Q: What does ML-r2SCAN give for tetragonal Y2Ag4ReAl3 (P-4m2, No. 115)?
A: The reflectance (550 nm) is 53.7 %.

Task: estimate the ML-r2SCAN result for orthorhombic LaBaSi2 (Cmcm, No. 63).
Answer: reflectance (550 nm) 42.5 %

Q: What does ML-r2SCAN give for tetragonal IrMo6 (I4/mmm, No. 139)?
A: The reflectance (550 nm) is 62.2 %.

Q: What does ML-r2SCAN give for YCuGa (Pnma)?
A: The reflectance (550 nm) is 49.2 %.